Machine-learning estimates, not calculations

4H-SiC, nearest-neighbor pair of tellurium in place of one silicon atom and potassium at a silicon site
functional: ML-estimated HSE06
remark: shallow levels aren't counted
transition level above valence band (-1/-2): 3.13 eV

hafnon (HfSiO4), vacant O site beside As at an O site
functional: estimated HSE06
remark: shallow levels aren't counted
E(+4/+3) − E_VBM: 0.95 eV

bulk 2H-MoS2, Al_Mo-O_S complex
functional: surrogate HSE06
remark: shallow levels aren't counted
transition level above valence band (-2/-3): 1.07 eV

zinc-blende ZnSe (space group F-43m), single Zn vacancy paired with one Ni atom in an interstitial position at nearest-neighbour distance
functional: estimated HSE06
remark: shallow levels aren't counted
transition level for 0/-1 relative to the VBM: 1.12 eV

cubic diamond (C), nearest-neighbour configuration of interstitial Co and the O_C substitutional defect
functional: ML-HSE06
remark: shallow levels aren't counted
transition level for 0/-1 relative to the VBM: 3.16 eV

monoclinic ZrO2, Ga on Zr's site next to interstitial Be
functional: estimated HSE06
remark: shallow levels aren't counted
+1/-1 ionization level above the VBM: 4.46 eV

polar orthorhombic HfO2, substitutional Be on the Hf site paired with N at a site normally held by O at nearest-neighbour distance
functional: ML-estimated HSE06
remark: shallow levels aren't counted
transition level above valence band (+1/0): 2.51 eV

Hf0.5Zr0.5O2 in hafnia's polar orthorhombic form, with Hf and Zr in alternate (001) planes, S substituting for O next to N substituting for O
functional: ML-estimated HSE06
remark: shallow levels aren't counted
+1/-1 level relative to the VBM: 2.87 eV

crystalline InGaZnO4, with Ga and Zn ordered in rows, Be at a Zn site paired with K replacing a Zn atom
functional: ML-estimated HSE06
remark: shallow levels aren't counted
transition level above valence band (0/-1): 1.01 eV

hexagonal La2O3, 1NN complex of substitutional Mg on the La site with substitutional Zr on the La site
functional: estimated HSE06
remark: shallow levels aren't counted
E(0/-2) − E_VBM: 4.88 eV

fluorite CaF2, single Na interstitial in the first coordination shell of substitutional Y on the Ca site
functional: surrogate HSE06
remark: shallow levels aren't counted
transition level for +2/0 relative to the VBM: 8.07 eV

litharge-type SnO, nearest-neighbour configuration of a vacancy left by a missing O atom and W substituting for Sn
functional: ML-estimated HSE06
remark: shallow levels aren't counted
thermodynamic charge transition level (+1/0) from the valence band: 0.56 eV

bixbyite In2O3 (space group Ia-3), nearest-neighbour pair of a single S atom replacing O and one F atom in an interstitial position
functional: estimated HSE06
remark: shallow levels aren't counted
transition level above valence band (+1/-1): 2.07 eV

zinc-blende AlAs (space group F-43m), C occupying one Al site paired with the W-on-Al substitution at nearest-neighbour distance
functional: surrogate HSE06
remark: shallow levels aren't counted
transition level above valence band (+3/+2): 0.28 eV

alpha-Al2O3, single C atom replacing Al directly beside the Na interstitial
functional: estimated HSE06
remark: shallow levels aren't counted
E(+2/+1) − E_VBM: 4.33 eV

α-quartz SiO2, interstitial K atom and P on the Si sublattice side by side
functional: estimated HSE06
remark: shallow levels aren't counted
E(+2/0) − E_VBM: 4.36 eV

zinc-blende GaAs, extra Cr atom between lattice sites with the V_Ga defect as its nearest neighbour
functional: estimated HSE06
remark: shallow levels aren't counted
thermodynamic charge transition level (-1/-2) from the valence band: 1.11 eV

diamond cubic Si (space group Fd-3m), Pd occupying one Si site as a nearest neighbour of a single Si interstitial
functional: surrogate HSE06
remark: shallow levels aren't counted
transition level above valence band (0/-1): 0.96 eV

zinc-blende ZnTe, N on Te's site next to interstitial Ni
functional: ML-HSE06
remark: shallow levels aren't counted
energy of the +1/0 transition above the valence band top: 0.54 eV

rock-salt MgO, F_O substitution beside Ag replacing a Mg atom
functional: ML-HSE06
remark: shallow levels aren't counted
ε(+2/+1) referenced to the valence band edge: 0.15 eV

h-BN (space group P63/mmc), interstitial Fe next to interstitial Li
functional: estimated HSE06
remark: shallow levels aren't counted
+1/0 level relative to the VBM: 3.99 eV

zinc-blende GaP (space group F-43m), nearest-neighbour pair of a single Ni interstitial and the Hf_Ga substitutional defect
functional: surrogate HSE06
remark: shallow levels aren't counted
position of the +2/+1 level above the VBM: 0.13 eV

cubic ZnS, nearest-neighbor pair of a Cr atom at an interstitial site and Ti substituting for Zn
functional: surrogate HSE06
remark: shallow levels aren't counted
transition level above valence band (+4/+3): 0.22 eV

cubic InP (space group F-43m), scandium substituting for indium next to a nickel interstitial
functional: ML-HSE06
remark: shallow levels aren't counted
transition level above valence band (+1/0): 0.41 eV

bixbyite Y2O3, Li_Y-Lu_Y complex
functional: ML-HSE06
remark: shallow levels aren't counted
thermodynamic 0/-1 level above the valence band: 1.26 eV

rhombohedral LaAlO3 (space group R-3c), Ca on La's site next to Sn on Al's site
functional: ML-HSE06
remark: shallow levels aren't counted
thermodynamic +2/+1 level above the valence band: 0 eV

wurtzite AlN, nearest-neighbour pair of the Mn_i defect and one O atom in place of a host N atom
functional: surrogate HSE06
remark: shallow levels aren't counted
ε(+3/+2) referenced to the valence band edge: 1.31 eV

quartz-type GeO2, C atom occupying an O site next to Ca on the Ge site
functional: estimated HSE06
remark: shallow levels aren't counted
transition level above valence band (+1/0): 3.19 eV

beta-Si3N4 (space group P63/m), Sb substituting for Si in the first coordination shell of the Zr_Si substitutional defect
functional: estimated HSE06
remark: shallow levels aren't counted
-2/-3 thermodynamic level (from VBM): 5.24 eV

wurtzite GaN (space group P63mc), Na_i defect adjacent to an extra Fe atom between lattice sites
functional: surrogate HSE06
remark: shallow levels aren't counted
thermodynamic +2/+1 level above the valence band: 2.17 eV

β-Ga2O3 (space group C2/m), Cl on the O sublattice as a nearest neighbour of substitutional Li on the Ga site
functional: ML-estimated HSE06
remark: shallow levels aren't counted
ε(+2/+1) − E_V: 0.63 eV

orthorhombic Si2N2O, Si on the O site beside N on the O site
functional: ML-HSE06
remark: shallow levels aren't counted
energy of the -2/-3 transition above the valence band top: 4.6 eV